These calculated values have been blurred a little, so none is exact

Formula & Space group & System & Functional & Remark & Result \\
\hline
monoclinic HfO$_2$ & - & strontium–titanium complex (Sr$_{\mathrm{Hf}}$–Ti$_{\mathrm{Hf}}$) & approximate HSE06 & - & binding energy (positive if they attract) (Sr_Hf(-2) + Ti_Hf(0) → Sr_Hf–Ti_Hf(-2)) 0.46 eV \\
Si & - & carbon–carbon complex (C$_{\mathrm{i}}$–C$_{\mathrm{i}}$) & approximate HSE06 & - & binding energy (positive if they attract) (between neutral defects) 3.01 eV \\
GaN & - & manganese–fluorine complex (Mn$_{\mathrm{Ga}}$–F$_{\mathrm{i}}$) & approximate HSE06 & Mn_Ga–F_i can rearrange into a lower defect; F_i can rearrange into a lower defect & binding energy (positive if they attract) (between neutral defects) 1.99 eV \\
quartz (SiO$_2$) & P3$_2$21, no. 154 & aluminum–sulfur complex (Al$_{\mathrm{Si}}$–S$_{\mathrm{O}}$) & approximate HSE06 & Al_Si–S_O(+3) may not be converged; S_O(+2) may not be converged; the host may rearrange around S_O(+2) & binding energy (positive if they attract) (Al_Si(+1) + S_O(+2) → Al_Si–S_O(+3)) 3.67 eV \\
GaAs & - & arsenic–gallium divacancy (V$_{\mathrm{As}}$–V$_{\mathrm{Ga}}$) & approximate HSE06 & v_As can rearrange into a lower defect; v_Ga can rearrange into a lower defect & binding energy (positive if they attract) (Fermi level at mid-gap) 2.04 eV \\
monoclinic Ga$_2$O$_3$ & - & magnesium–zinc complex (Mg$_{\mathrm{Ga}}$–Zn$_{\mathrm{Ga}}$) & approximate HSE06 & - & binding energy (positive if they attract) (Mg_Ga(-1) + Zn_Ga(-1) → Mg_Ga–Zn_Ga(-2)) -0.27 eV \\
m-ZrO$_2$ & - & calcium–gallium complex (Ca$_{\mathrm{Zr}}$–Ga$_{\mathrm{Zr}}$) & approximate HSE06 & the host may rearrange around Ca_Zr–Ga_Zr(-1); the host may rearrange around Ca_Zr(0) & binding energy (positive if they attract) (Ca_Zr(0) + Ga_Zr(-1) → Ca_Zr–Ga_Zr(-1)) 1.01 eV \\
InGaZnO$_4$ & P2/m, no. 10 & fluorine–hydrogen complex (F$_{\mathrm{i}}$–H$_{\mathrm{i}}$), ordered alloy phase & approximate HSE06 & F_i can rearrange into a lower defect & binding energy (positive if they attract) (Fermi level at mid-gap) 0.29 eV \\
α-Al2O3 & R-3c & Cl on O's site next to a vacancy of Al & approximate HSE06 & Cl_O–v_Al can rearrange into a lower defect; v_Al can rearrange into a lower defect & binding energy (positive if they attract) (Cl_O(+1) + v_Al(-1) → Cl_O–v_Al(0)) 3.77 eV \\
4H-SiC & - & chlorine–vacancy complex (Cl$_{\mathrm{C}}$–V$_{\mathrm{Si}}$) & approximate HSE06 & v_Si can rearrange into a lower defect & binding energy (positive if they attract) (Cl_C(+3) + v_Si(-1) → Cl_C–v_Si(+2)) 4.61 eV \\
HfZrO$_4$ & Pc, no. 7 & yttrium–yttrium complex (Y$_{\mathrm{Hf}}$–Y$_{\mathrm{Hf}}$), ordered alloy phase & approximate HSE06 & the host may rearrange around Y_Hf–Y_Hf(+2); the host may rearrange around Y_Hf(+1) & binding energy (positive if they attract) (Y_Hf(+1) + Y_Hf(+1) → Y_Hf–Y_Hf(+2)) 0.31 eV \\